Machine-learning estimates for known or invented materials (not simulated directly).

With ML-r2SCAN meta-GGA, we obtain for Ra3CaPdO6 (space group R-3c) (remark: without LO-TO splitting) a highest phonon wavenumber at q = 0 (without LO–TO splitting) of 525 cm-1.